* RbPaTl2Cl8 in P-1, #2: ML-r2SCAN+rVV10 ΔE_f with SOC -1.89 eV per atom
* HfTi2Se in Cmcm, #63: ML-r²SCAN ΔE_f with SOC -0.72 eV per atom
* Mn3I7 in C2/m, #12: ML-r²SCAN ΔE_f with SOC -0.68 eV per atom
* BaCdTe2S4 in I-42m, #121: ML-r²SCAN ΔE_f with SOC -0.78 eV per atom
* MnPt2Zn6 in C2/m: ML-r²SCAN ΔE_f with SOC -0.35 eV per atom
* LaIr2Au3 in Pmmn: ML-r²SCAN ΔE_f with SOC -0.39 eV per atom
* Rb2SiIn2O6 in C2/m: ML-r²SCAN ΔE_f with SOC -2.10 eV per atom
* Ir3Sn4 in C2/m: ML-r²SCAN ΔE_f with SOC -0.22 eV per atom
* CsTl2TaSe4 in I-42m, #121: ML-r2SCAN+rVV10 ΔE_f with SOC -0.85 eV per atom
* HfSc7Ti7Nb in P21, #4: ML-r²SCAN ΔE_f with SOC 0.06 eV per atom
* CsTlO in C2/m, #12: ML-r2SCAN+rVV10 ΔE_f with SOC -1.10 eV per atom
* Bi2SnS4 in R-3m: ML-r2SCAN+rVV10 ΔE_f with SOC -0.33 eV per atom